At the ML-DFT-r2SCAN level, Y₆Lu₂Mg₉Al [Cmmm, #65] shows a B of 46 GPa.